Estimated by a model fitted to DFT

- monoclinic ZrO2, vacancy-mediated Mn_Zr (V_Zr partner) in charge state -3: ML-estimated r2SCAN rate-limiting migration barrier 2.74 eV
- GaSb (space group F-43m), mobile interstitial Si carrying total charge -2, zinc-blende: estimated HSE06 energy barrier for diffusion (excluding formation) 0.82 eV